Values estimated by a neural network for materials that may not exist.

ML-HSE06 predicts that lanthanum cobalt nitride (La2CoN3) [No. 71] has an estimated Eg of 0.0 eV.

ML-r2SCAN+rVV10 with HSE06 band edges gives the orthorhombic Tl2BeF4(001)/hexagonal YInO3(10-10) heterojunction a hole barrier from Tl2BeF4 into YInO3 of -0.4 eV.

ML-r2SCAN and HSE06 predicts that lithium niobium oxide (Li8NbO6) [No. 2] has a static dielectric constant κ of 13.

ML-r2SCAN+rVV10 with HSE06 band edges gives the cubic Ar(111)/tetragonal Ca4Bi2O(001) heterojunction a hole barrier from Ar into Ca4Bi2O of -7.2 eV.

ML-DD-RSH-CAM gives a vacancy on the Cd sublattice in Cd7Li2P2I6Cl4 [No. 71] (remark: further charges may be stable) a (-/0) level relative to the valence band maximum of 1.3 eV.

ML-r2SCAN+rVV10 predicts that the (102) surface of cesium barium niobium sulfide (CsBaNbS4) [No. 11] (from the bulk band edges) has an ionisation energy of 5.3 eV.

ML-r2SCAN+rVV10 gives NiC8H12S4 [No. 2] a hole effective mass of 2.5 m₀.

ML-r2SCAN+rVV10 predicts that a CuZn(110)/B-ended ZrB2(0001) stack (remark: this method failed a lab check) has an interface separation energy of 3.8 J m-2.

ML-HSE06 gives Ba2PuPoO6 [P-1] an estimated Eg of 2.3 eV.

ML-r²SCAN predicts that the Sr-Ru-Ga compound SrRuGa6 [No. 123] has an estimated Eg of 0.0 eV.

ML-r2SCAN with HSE06 band edges predicts that YC2 deposited on H-terminated diamond(110) (remark: this method failed a lab check) has an Ec − EF at the interface of 4.2 eV.

ML-HSE06 on a learned potential's paths gives Se vacancy migration in Hg3Mg3Te4Se2 [No. 5] (ion charge: 2, path: the easiest) a migration barrier of 1.2 eV.